Machine-learning estimates for real and hypothetical materials

Calculations on the junction between Al0.5Ga0.5As0.1875Sb0.8125 and GaAs1−xSbx (x = 0.625) on GaSb(001) with ML-HSE06+SOC (remark: this method failed a lab check) yield a ΔEv (Al0.5Ga0.5As0.1875Sb0.8125 relative to GaAs0.375Sb0.625) of -0.2 eV.
Calculations on a N_{O} center in Cd1 Ge1 O4 Tb5 Te5 (C2/m) (in the growth environment that most promotes this defect) with ML-r²SCAN+rVV10 with HSE06 band edges (remark: further charges may be stable) yield a defect formation enthalpy with the Fermi energy at midgap of 0.7 eV.
Calculations on a Mg_{i} center in Cu1 Mg1 P1 (Pnma) with ML-r²SCAN with HSE06 band edges (remark: further charges may be stable) yield a trap level Et − Ev (0/+1) of 0.5 eV.
With ML-DFT (r2SCAN), we obtain for a-SiO2/(La,Sr)Ox/a-HfO2 (La:Sr = 50:50 in the interlayer) (remark: a learned potential made the glass; this method failed a lab check; the HfO2 is largely crystalline) a threshold voltage shift of -0.96 V.
Calculations on C2 Cu1 Na2 O6 (C2/m) with ML-DFT (r2SCAN) yield a predicted electronic band gap of 1.4 eV.
With ML-DFT (r2SCAN), we obtain for a (221)-oriented C1 Si1 Y3 surface (Pm-3m) a specific surface energy of 1.3 J/m2.
Calculations on Al–B–Si–O–N glass (28.6 at.% Al, 13.6 at.% B, 1.8 at.% Si, 34.2 at.% O and 21.8 at.% N) with ML-r²SCAN+rVV10 (remark: a learned potential made the glass) yield an elastic modulus of 159 GPa.
Calculations on Ag14 Al8 Bi1 O31 Tl7 (P21/m) with ML-DFT (r2SCAN) yield a hole effective mass mh* of 2.3 mₑ.